Approximate values from a learned model for possibly hypothetical materials

Q: What does ML-r2SCAN give for La3Mg3Ga8 (space group C2/m, monoclinic)?
A: The ħω_p is 3.10 eV.

Q: What does ML-r2SCAN give for Sc8GeTeAs2C4 (space group P-3m1, trigonal)?
A: The ħω_p is 3.38 eV.

Q: What does ML-r2SCAN give for ReBH2Ir2 (space group Cccm, orthorhombic)?
A: The ħω_p is 5.09 eV.

Task: estimate the ML-r2SCAN result for Y5AlGe5 (space group Cmcm).
Answer: ħω_p 2.62 eV

Q: What does ML-r2SCAN+U give for La2NiFeO6 (space group C2/m, monoclinic)?
A: The ħω_p is 2.42 eV.

Q: What does ML-r2SCAN give for FeCo3Pt2 (space group P4/mmm, tetragonal)?
A: The ħω_p is 6.25 eV.

Task: estimate the ML-r2SCAN result for V2RuNi6 (space group C2/m, monoclinic).
Answer: ħω_p 2.90 eV

Task: estimate the ML-r2SCAN result for Y6ZnSn2 (space group P-62m).
Answer: ħω_p 2.17 eV

Q: What does ML-r2SCAN give for Ti2CrRh (space group P4/mmm, tetragonal)?
A: The ħω_p is 4.13 eV.

Q: What does ML-r2SCAN give for ZrYNiCu (space group Amm2, orthorhombic)?
A: The ħω_p is 3.29 eV.

Task: estimate the ML-r2SCAN result for ordered Al0.5Ga0.5V4SiN2 (space group P-6m2, hexagonal).
Answer: ħω_p 2.58 eV

Q: What does ML-r2SCAN give for Sr2ScAg3Sn4 (space group P-4m2, tetragonal)?
A: The ħω_p is 3.52 eV.